Surrogate-model predictions

1. C-type Sc$_2$O$_3$, nearest-neighbor $\mathrm{Zn_{Sc}}$–$\mathrm{V_{Sc}}$ pair: ML-DFT-HSE06 complex binding energy for Fermi level in the middle of the gap (energy cost of separating the pair) -0.48 eV
2. gallium nitride GaN, nearest-neighbor $\mathrm{Hf_{Ga}}$–$\mathrm{Sc_{Ga}}$ pair: ML-estimated DFT-HSE06 complex binding energy for Fermi level at the conduction band minimum (energy cost of separating the pair) 0.1 eV
3. Ge, nearest-neighbor $\mathrm{Al_{Ge}}$–$\mathrm{N_{i}}$ pair: ML-predicted DFT-HSE06 complex binding energy for Fermi level at the conduction band minimum (energy cost of separating the pair) 0.41 eV
4. HfO2 (Pca21), Lu on Hf's site next to Lu on Hf's site: ML-predicted DFT-HSE06 complex binding energy for Fermi level at the conduction band minimum (energy cost of separating the pair) -0.15 eV
5. sinoite (Si$_2$N$_2$O), nearest-neighbor $\mathrm{Be_{Si}}$–$\mathrm{C_{N}}$ pair: surrogate DFT-HSE06 complex binding energy for $\mathrm{Be_{Si}}^{+}$ + $\mathrm{C_{N}}^{0}$ ⇌ ($\mathrm{Be_{Si}}$-$\mathrm{C_{N}}$)$^{+}$ (energy cost of separating the pair) 2.11 eV
6. aluminum nitride AlN, nearest-neighbor $\mathrm{Ga_{Al}}$–$\mathrm{Sn_{Al}}$ pair: estimated DFT-HSE06 complex binding energy for Fermi level at the valence band maximum (energy cost of separating the pair) 0 eV
7. 2H-WSe$_2$ (P6$_3$/mmc), nearest-neighbor $\mathrm{Re_{W}}$–$\mathrm{Zn_{W}}$ pair: estimated DFT-HSE06 complex binding energy for $\mathrm{Re_{W}}^{+}$ + $\mathrm{Zn_{W}}^{2-}$ ⇌ ($\mathrm{Re_{W}}$-$\mathrm{Zn_{W}}$)$^{-}$ (energy cost of separating the pair) 0.95 eV
8. beta-Si$_3$N$_4$, nearest-neighbor $\mathrm{C_{Si}}$–$\mathrm{Te_{N}}$ pair: ML-DFT-HSE06 complex binding energy for $\mathrm{C_{Si}}^{0}$ + $\mathrm{Te_{N}}^{+}$ ⇌ ($\mathrm{C_{Si}}$-$\mathrm{Te_{N}}$)$^{+}$ (energy cost of separating the pair) 1.99 eV
9. α-Al2O3 (R-3c), Ge on Al's site next to Mn on Al's site: ML-predicted DFT-HSE06 complex binding energy for $\mathrm{Ge_{Al}}^{-}$ + $\mathrm{Mn_{Al}}^{-}$ ⇌ ($\mathrm{Ge_{Al}}$-$\mathrm{Mn_{Al}}$)$^{2-}$ (energy cost of separating the pair) -0.26 eV
10. h-BN (P63/mmc), Ga on N's site next to Ge on B's site: estimated DFT-HSE06 complex binding energy for neutral pair from neutral constituents (energy cost of separating the pair) 2.7 eV
11. monoclinic ZrO$_2$ (P2$_1$/c), nearest-neighbor $\mathrm{W_{Zr}}$–$\mathrm{F_{i}}$ pair: ML-predicted DFT-HSE06 complex binding energy for $\mathrm{W_{Zr}}^{0}$ + $\mathrm{F_{i}}^{-}$ ⇌ ($\mathrm{W_{Zr}}$-$\mathrm{F_{i}}$)$^{-}$ (energy cost of separating the pair) 0.09 eV
12. 4H-SiC (P6$_3$mc), nearest-neighbor $\mathrm{Ag_{Si}}$–$\mathrm{B_{C}}$ pair: ML-DFT-HSE06 complex binding energy for neutral pair from neutral constituents (energy cost of separating the pair) 1.77 eV
13. beta-Ga2O3 (C2/m), B on Ga's site next to interstitial Li: estimated DFT-HSE06 complex binding energy for $\mathrm{B_{Ga}}^{+}$ + $\mathrm{Li_{i}}^{+}$ ⇌ ($\mathrm{B_{Ga}}$-$\mathrm{Li_{i}}$)$^{2+}$ (energy cost of separating the pair) 0.16 eV
14. cubic diamond (C), nearest-neighbor $\mathrm{B_{C}}$–$\mathrm{H_{i}}$ pair: ML-DFT-HSE06 complex binding energy for Fermi level at the valence band maximum (energy cost of separating the pair) 2.07 eV
15. bixbyite In$_2$O$_3$ (Ia$\bar{3}$), nearest-neighbor $\mathrm{Mo_{In}}$–$\mathrm{Mo_{In}}$ pair: ML-estimated DFT-HSE06 complex binding energy for $\mathrm{Mo_{In}}^{+}$ + $\mathrm{Mo_{In}}^{2+}$ ⇌ ($\mathrm{Mo_{In}}$-$\mathrm{Mo_{In}}$)$^{3+}$ (energy cost of separating the pair) -0.38 eV
16. hexagonal La2O3 (P-3m1), Nb on La's site next to a vacancy of O: ML-predicted DFT-HSE06 complex binding energy for $\mathrm{Nb_{La}}^{2+}$ + $\mathrm{V_{O}}^{2+}$ ⇌ ($\mathrm{Nb_{La}}$-$\mathrm{V_{O}}$)$^{4+}$ (energy cost of separating the pair) 0.19 eV